{"formula": "TaNbZrGaOx glass (Ta:Nb:Zr:Ga = 65:20:9:6)", "xc": "ML-r2SCAN+rVV10", "remark": "a learned potential made the glass", "Young's modulus [GPa]": 87}
{"formula": "amorphous Si29Te71", "xc": "ML-r2SCAN+rVV10", "remark": "a learned potential made the glass", "Young's modulus [GPa]": 16}
{"formula": "B–C glass (83 at.% B and 17 at.% C, 1.972 g/cm3)", "xc": "ML-r2SCAN+rVV10", "remark": "a learned potential made the glass", "Young's modulus [GPa]": 234}
{"formula": "AlMgOx glass (Al:Mg = 57:43)", "xc": "ML-r2SCAN+rVV10", "remark": "a learned potential made the glass", "Young's modulus [GPa]": 136}
{"formula": "Co–Ni–B glass (51 at.% Co, 26 at.% Ni and 23 at.% B)", "xc": "ML-r²SCAN", "remark": "a learned potential made the glass; the modulus is about 15% above a fully relaxed glass's", "Young's modulus [GPa]": 165}
{"formula": "Co–Ti–Ta–B glass (25 at.% Co, 18 at.% Ti, 14 at.% Ta and 43 at.% B)", "xc": "ML-r²SCAN", "remark": "a learned potential made the glass; the modulus is about 15% above a fully relaxed glass's", "Young's modulus [GPa]": 238}
{"formula": "amorphous Ga23Ge9Se40Te28", "xc": "ML-r2SCAN+rVV10", "remark": "a learned potential made the glass", "Young's modulus [GPa]": 25}
{"formula": "SiZrPOx glass (Si:Zr:P = 84:11:5)", "xc": "ML-r2SCAN+rVV10", "remark": "a learned potential made the glass", "Young's modulus [GPa]": 65}
{"formula": "Ti–Al glass (63 at.% Ti and 37 at.% Al)", "xc": "ML-r2SCAN+rVV10", "remark": "a learned potential made the glass", "Young's modulus [GPa]": 120}
{"formula": "ZnAlGeOx glass (Zn:Al:Ge = 37:32:31)", "xc": "ML-r2SCAN+rVV10", "remark": "a learned potential made the glass", "Young's modulus [GPa]": 97}
{"formula": "amorphous Zr73Ga20Ti7 oxide", "xc": "ML-r2SCAN+rVV10", "remark": "a learned potential made the glass", "Young's modulus [GPa]": 135}
{"formula": "Si-Nb-O-N glass (cation ratio Si:Nb = 56:44, N/(N+O) = 0.5)", "xc": "ML-r2SCAN+rVV10", "remark": "a learned potential made the glass", "Young's modulus [GPa]": 131}
{"formula": "SnAlGaZnOx glass (Sn:Al:Ga:Zn = 57:25:13:5)", "xc": "ML-r2SCAN+rVV10", "remark": "a learned potential made the glass", "Young's modulus [GPa]": 138}
{"formula": "Fe–Co–Ti–B glass (82 at.% Fe, 6 at.% Co, 4 at.% Ti and 8 at.% B)", "xc": "ML-r²SCAN", "remark": "a learned potential made the glass; the modulus is about 15% above a fully relaxed glass's", "Young's modulus [GPa]": 150}
{"formula": "Fe–Co–P glass (49 at.% Fe, 24 at.% Co and 27 at.% P)", "xc": "ML-r²SCAN", "remark": "a learned potential made the glass; the modulus is about 15% above a fully relaxed glass's", "Young's modulus [GPa]": 160}
{"formula": "amorphous Si52Ba48 oxynitride with 20% N", "xc": "ML-r2SCAN+rVV10", "remark": "a learned potential made the glass", "Young's modulus [GPa]": 61}
{"formula": "NbAlOx glass (Nb:Al = 86:14)", "xc": "ML-r2SCAN+rVV10", "remark": "a learned potential made the glass", "Young's modulus [GPa]": 68}
{"formula": "Fe–Nb–P glass (81 at.% Fe, 8 at.% Nb and 11 at.% P)", "xc": "ML-r²SCAN", "remark": "a learned potential made the glass; the modulus is about 15% above a fully relaxed glass's", "Young's modulus [GPa]": 145}
{"formula": "Ir–C glass (3 at.% Ir and 97 at.% C, 3.399 g/cm3)", "xc": "ML-r2SCAN+rVV10", "remark": "a learned potential made the glass", "Young's modulus [GPa]": 723}
{"formula": "amorphous Y59Pt41 at 1.719 g/cm³", "xc": "ML-r2SCAN+rVV10", "remark": "a learned potential made the glass", "Young's modulus [GPa]": 56}
{"formula": "Ge–As–Te–Se glass (46 at.% Ge, 14 at.% As, 35 at.% Te and 5 at.% Se)", "xc": "ML-r2SCAN+rVV10", "remark": "a learned potential made the glass", "Young's modulus [GPa]": 32}
{"formula": "HfZrInOx glass (Hf:Zr:In = 51:36:13)", "xc": "ML-r2SCAN+rVV10", "remark": "a learned potential made the glass", "Young's modulus [GPa]": 140}
{"formula": "Ge–As–Te–Se glass (32 at.% Ge, 17 at.% As, 18 at.% Te and 33 at.% Se)", "xc": "ML-r2SCAN+rVV10", "remark": "a learned potential made the glass", "Young's modulus [GPa]": 23}
{"formula": "Ti–Sn–Se glass (25 at.% Ti, 10 at.% Sn and 65 at.% Se)", "xc": "ML-r2SCAN+rVV10", "remark": "a learned potential made the glass", "Young's modulus [GPa]": 34}